Au-doped Cu at 400 K by ML-r2SCAN -> GB segregation free energy -0.34 eV